# Predictions of a model fitted to DFT for real and hypothetical materials

[an ML model of the study of a defect (r2SCAN, against HSE06's band edges)] Cu2GeTeS2 in Imm2, Ir on Cu's site (remark: further charges may be stable): defect's formation energy in mid-gap, under the growth that favours it = 2.61 eV
[an ML model of the study of a defect (r2SCAN+rVV10, against HSE06's band edges)] AgBiI4 in P4122, interstitial Br (remark: further charges may be stable): defect's formation energy in mid-gap, under the growth that favours it = 1.51 eV
[ML-r2SCAN with HSE06 band edges] AgCuCdSiS4 in I-4, In on Cd's site, in the growth that favours it most (remark: further charges may be stable): formation energy with Fermi level in mid gap = 0.46 eV
[ML-r2SCAN with HSE06 band edges] cadmium zinc sulfide Cd₄ZnS₅ in R3m, No. 160, lithium substitutional on cadmium, in the growth environment that most promotes this defect (remark: further charges may be stable): formation energy with Fermi level in mid gap = 0.23 eV
[ML-r2SCAN with HSE06 band edges] silver hafnium telluride Ag₂HfTe₃ in Im3̄, No. 204, hafnium self-interstitial, in the growth environment that most promotes this defect (remark: further charges may be stable): formation energy with Fermi level in mid gap = 2.92 eV
[an ML model of the study of a defect (r2SCAN, against HSE06's band edges, with one trapped carrier's self-interaction removed)] Ba7P6 in Ia-3, La on Ba's site (remark: further charges may be stable): defect's formation energy in mid-gap, under the growth that favours it = 0.03 eV
[ML-r2SCAN+rVV10 with HSE06 band edges] O11 Si4 Y2 in P1̄, No. 2, silicon antisite on the yttrium site, in the growth environment that most promotes this defect (remark: further charges may be stable): formation energy with Fermi level in mid gap = 2.36 eV
[ML-r2SCAN+rVV10 with HSE06 band edges] Ca2 Ge1 Mg1 O2 Te2 in C2, No. 5, chlorine substitutional on oxygen, in the growth environment that most promotes this defect (remark: further charges may be stable): formation energy with Fermi level in mid gap = 2.01 eV
[ML-r2SCAN with HSE06 band edges] As1 Ca1 F1 Mg1 in P4/nmm, No. 129, calcium antisite on the magnesium site, in the growth environment that most promotes this defect (remark: further charges may be stable): formation energy with Fermi level in mid gap = 1.27 eV
[an ML model of the study of a defect (r2SCAN+rVV10, against HSE06's band edges, with one trapped carrier's self-interaction removed)] Cd3ZnTe4 in I-42m, Sm on Zn's site (remark: further charges may be stable): defect's formation energy in mid-gap, under the growth that favours it = 1.27 eV
[an ML model of the study of a defect (r2SCAN, against HSE06's band edges)] calcium praseodymium aluminum oxide CaPrAl₃O₇ in P2₁, No. 4, hydrogen interstitial defect (remark: further charges may be stable): defect's formation energy in mid-gap, under the growth that favours it = 0.90 eV
[ML-r2SCAN with HSE06 band edges] aluminum oxide Al₂O₃ in R3̄c, No. 167, vanadium substitutional on aluminum, in the growth environment that most promotes this defect (remark: further charges may be stable): formation energy with Fermi level in mid gap = 0.73 eV
[ML-r2SCAN with HSE06 band edges] K2 O4 Te1 in I4/mmm, No. 139, nitrogen substitutional on oxygen, in the growth environment that most promotes this defect (remark: further charges may be stable): formation energy with Fermi level in mid gap = 4.15 eV
[ML-r2SCAN with HSE06 band edges] Fe2 Ir1 O16 Pu3 Rb2 in P1̄, No. 2, iron vacancy, in the growth environment that most promotes this defect (remark: further charges may be stable): formation energy with Fermi level in mid gap = 2.50 eV
[ML-r2SCAN with HSE06 band edges] As4 Ga4 S1 Zn1 in R3m, No. 160, magnesium substitutional on gallium, in the growth environment that most promotes this defect (remark: further charges may be stable): formation energy with Fermi level in mid gap = 0.45 eV
[an ML model of the study of a defect (r2SCAN, against HSE06's band edges, with one trapped carrier's self-interaction removed)] Sr2SnSiN4 in P21, Rb on Sr's site (remark: further charges may be stable): defect's formation energy in mid-gap, under the growth that favours it = 1.34 eV
[ML-r2SCAN with HSE06 band edges] lanthanum oxide La₂O₃ in P3̄m1, No. 164, nitrogen substitutional on oxygen, in the growth environment that most promotes this defect (remark: further charges may be stable): formation energy with Fermi level in mid gap = 0.97 eV
[ML-r2SCAN with HSE06 band edges] Ag2CdGeSe2S2 in C2, Se vacancy, in the growth that favours it most (remark: further charges may be stable): formation energy with Fermi level in mid gap = 1.51 eV
[ML-r2SCAN with HSE06 band edges] copper magnesium tin selenide Cu₂MgSnSe₄ in I4̄, No. 82, aluminum substitutional on magnesium, in the growth environment that most promotes this defect (remark: further charges may be stable): formation energy with Fermi level in mid gap = 0.09 eV
[ML-r2SCAN with HSE06 band edges] Ca3SnO in Pm-3m, Na on Ca's site, in the growth that favours it most (remark: further charges may be stable): formation energy with Fermi level in mid gap = -0.21 eV
[ML-r2SCAN+rVV10 with HSE06 band edges] Ba2 Ge1 P4 Se10 in P4₂/mbc, No. 135, phosphorus antisite on the germanium site, in the growth environment that most promotes this defect (remark: further charges may be stable): formation energy with Fermi level in mid gap = 0.62 eV
[an ML model of the study of a defect (r2SCAN, against HSE06's band edges)] As4 Cd2 Ge1 in Pnma, No. 62, phosphorus interstitial defect (remark: further charges may be stable): defect's formation energy in mid-gap, under the growth that favours it = 2.40 eV
[ML-r2SCAN+rVV10 with HSE06 band edges] Cu2 Se4 Si1 Sr1 in I222, No. 23, selenium self-interstitial, in the growth environment that most promotes this defect (remark: further charges may be stable): formation energy with Fermi level in mid gap = 0.87 eV
[ML-r2SCAN with HSE06 band edges] B1 Ga1 P2 in R3m, No. 160, beryllium substitutional on boron, in the growth environment that most promotes this defect (remark: further charges may be stable): formation energy with Fermi level in mid gap = 0.04 eV
[ML-r2SCAN with HSE06 band edges] sodium magnesium cadmium chloride Na₁₂MgCdCl₁₆ in P2₁/c, No. 14, sodium antisite on the magnesium site, in the growth environment that most promotes this defect (remark: further charges may be stable): formation energy with Fermi level in mid gap = 0.02 eV
[ML-r2SCAN+rVV10 with HSE06 band edges] RbYS2 in R-3m, O on S's site, in the growth that favours it most (remark: further charges may be stable): formation energy with Fermi level in mid gap = 0.95 eV
[ML-r2SCAN with HSE06 band edges] Ag2 Ca1 F2 Sr1 Te2 in P4mm, No. 99, calcium antisite on the strontium site, in the growth environment that most promotes this defect (remark: further charges may be stable): formation energy with Fermi level in mid gap = 0.23 eV
[an ML model of the study of a defect (r2SCAN, against HSE06's band edges)] iron bismuth oxide Fe₇BiO₁₂ in C2/m, No. 12, hydrogen interstitial defect (remark: further charges may be stable): defect's formation energy in mid-gap, under the growth that favours it = 0.46 eV
[an ML model of the study of a defect (r2SCAN, against HSE06's band edges)] strontium calcium oxide SrCa₂O₃ in Immm, No. 71, rhodium interstitial defect (remark: further charges may be stable): defect's formation energy in mid-gap, under the growth that favours it = 5.83 eV
[an ML model of the study of a defect (r2SCAN+rVV10, against HSE06's band edges)] CuHg2InSe4 in Cm, interstitial P (remark: further charges may be stable): defect's formation energy in mid-gap, under the growth that favours it = 1.61 eV
[ML-r2SCAN+rVV10 with HSE06 band edges] NbS4 in C2/c, N on S's site, in the growth that favours it most (remark: further charges may be stable): formation energy with Fermi level in mid gap = 2.50 eV
[ML-r2SCAN with HSE06 band edges] lanthanum calcium platinum oxide La₂CaPtO₆ in P2₁/c, No. 14, platinum vacancy, in the growth environment that most promotes this defect (remark: further charges may be stable): formation energy with Fermi level in mid gap = 1.57 eV